Surrogate-model predictions

surrogate r²SCAN+rVV10 run on hexagonal YGa2(11-20)/cubic AlAs(111)A interface (remark: this method failed a lab check: work of separation) finished: work of separation = 2.12 J/m²
surrogate r²SCAN+rVV10 run on Ce(001)–Nb-ended Nb2AlC(0001) (211 MAX type) interface (remark: this method has passed no lab check, and failed one on pairs that react) finished: work of separation = 3.39 J/m²
surrogate r²SCAN+rVV10 run on Cu(001)–MoO3(100) (molybdite type) interface (remark: this method failed a lab check: a work of adhesion's change between two substrates) finished: work of separation = 1.13 J/m²
surrogate r²SCAN+rVV10 run on cubic Ca(111)/1T-PdTe2(0001) interface finished: work of separation = 2.33 J/m²
surrogate r²SCAN+rVV10 run on P63/mmc Ti2AlN(0001) on I41/amd Sn(100) finished: work of separation = 3.3 J/m²
surrogate r²SCAN+rVV10 run on cubic AuZn(100)/cubic GaAs(100) interface (remark: this method failed a lab check: work of separation) finished: work of separation = 1.57 J/m²
surrogate r²SCAN+rVV10 run on R-3c Ni3C(01-12) on Pnma NdRhO3(001) (remark: this method failed a lab check: work of separation) finished: work of separation = 2.74 J/m²
surrogate r²SCAN+rVV10 run on L21 Co2FeAl(100)/orthorhombic PbZrO3(001) interface (remark: this method failed a lab check: work of separation) finished: work of separation = 2.81 J/m²
surrogate r²SCAN+rVV10 run on TiN(001) on Li-ended LiAlO2(101) (γ-LiAlO2 structure) (remark: this method failed a lab check: a work of adhesion's change between two substrates) finished: work of separation = 0.72 J/m²
surrogate r²SCAN+rVV10 run on cementite-type Cr3C(001)/cubic Cs2GeF6(111) interface (remark: this method failed a lab check: work of separation) finished: work of separation = 0.62 J/m²
surrogate r²SCAN+rVV10 run on chalcopyrite CuAlTe2(110)/rhombohedral CuAlO2(01-12) interface finished: work of separation = 0.77 J/m²
surrogate r²SCAN+rVV10 run on cubic La(111)/orthorhombic CaZrO3(100) interface (remark: this method failed a lab check: work of separation) finished: work of separation = 1.69 J/m²
surrogate r²SCAN+rVV10 run on hexagonal Ta2GaC(0001)/C15 NdPt2(100) interface finished: work of separation = 4.15 J/m²
surrogate r²SCAN+rVV10 run on hexagonal Zr(10-11)/trigonal CaIr2P2(0001) interface (remark: this method failed a lab check: work of separation) finished: work of separation = 3.79 J/m²
surrogate r²SCAN+rVV10 run on cubic PtAl(100)/cubic LiCl(100) interface (remark: this method failed a lab check: work of separation) finished: work of separation = 0.56 J/m²
surrogate r²SCAN+rVV10 run on rhombohedral Ni3S2(21-31)/orthorhombic NbB(001) interface finished: work of separation = 2.52 J/m²
surrogate r²SCAN+rVV10 run on α-Ga(100)/rhombohedral MoB2(10-14) interface finished: work of separation = 2.17 J/m²
surrogate r²SCAN+rVV10 run on hexagonal MnSb(10-10)/antiperovskite Ti3AlN(111) interface finished: work of separation = 2.54 J/m²
surrogate r²SCAN+rVV10 run on rhombohedral IrF3(10-14)/cubic MgS(100) interface finished: work of separation = 2.27 J/m²
surrogate r²SCAN+rVV10 run on I-42d AgInS2(110) on F-43m ZnSe(110) finished: work of separation = 1.1 J/m²
surrogate r²SCAN+rVV10 run on A15 Cr3Si(100)/trigonal Ni2In3(0001) interface finished: work of separation = 2.82 J/m²
surrogate r²SCAN+rVV10 run on C2/m Hf2Te(100) on Fm-3m Cs2TeCl6(110) (remark: this method failed a lab check: work of separation) finished: work of separation = 1.08 J/m²
surrogate r²SCAN+rVV10 run on Tl(0001) on RhSi(001) (FeSi structure) (remark: this method has passed no lab check, and failed one on pairs that react) finished: work of separation = 1.47 J/m²
surrogate r²SCAN+rVV10 run on C2/c SrAl4O7(001) on I-42d CuInTe2(110) finished: work of separation = 0.55 J/m²
surrogate r²SCAN+rVV10 run on bcc Ta(110)/rhombohedral LaCuO3(11-20) interface finished: work of separation = 6.04 J/m²
surrogate r²SCAN+rVV10 run on Fm-3m Ir2P(100) on Fm-3m CaO(100) (remark: this method failed a lab check: work of separation) finished: work of separation = 1.32 J/m²
surrogate r²SCAN+rVV10 run on Sc(0001)–S-ended Ti2SC(0001) (211 MAX type) interface (remark: this method has passed no lab check, and failed one on pairs that react) finished: work of separation = 3.79 J/m²
surrogate r²SCAN+rVV10 run on fcc Pt(111)/L12 Ni3Si(111) interface finished: work of separation = 4.31 J/m²
surrogate r²SCAN+rVV10 run on R-3m RbErO2(0001) on F-43m ZnTe(110) finished: work of separation = 0.22 J/m²
surrogate r²SCAN+rVV10 run on Fd-3m LaNi2(100) on Immm Nb3B4(001) finished: work of separation = 3.54 J/m²
surrogate r²SCAN+rVV10 run on orthorhombic CoGe2(110)/hexagonal MoS2(0001) interface (remark: this method failed a lab check: work of separation) finished: work of separation = 0.82 J/m²
surrogate r²SCAN+rVV10 run on L21 Co2FeAl(110)/bcc Li(110) interface finished: work of separation = 2.02 J/m²